{"compound": "orthorhombic Mn3P", "space_group": "Cmcm", "system": "P_Mn + Mn_P antisite pair, charge: 0", "method": "ML-r2SCAN", "E_f (close antisite pair) [eV]": 2.86}